Estimated by a model fitted to DFT

compound; symmetry; case; functional; remark; result
4H-SiC; P63mc; B_C substitution paired with a Mg_Si substitution; ML-estimated HSE06; -; neutral complex dissociation energy 1.4 eV
ZrO2; P21/c; B on the Zr site paired with a Zr vacancy in charge state -5, monoclinic; ML-predicted r2SCAN; -; migration barrier 2.16 eV
β-Ga2O3; -; nearest-neighbour pair of the Ti_Ga substitutional defect and one Fe atom in place of a host Ga atom; ML-estimated HSE06; -; neutral complex dissociation energy 0.29 eV
baddeleyite-type HfO2; -; Nb on Hf's site next to Nb on Hf's site; surrogate HSE06; -; pair binding energy for a Fermi level at the host's own trapped hole's level -0.13 eV
α-Al2O3; -; complex of iron on the aluminum site and a Nb_Al substitution; ML-estimated HSE06; shallow levels aren't counted; thermodynamic charge transition level (-1/-2) from the valence band 7.15 eV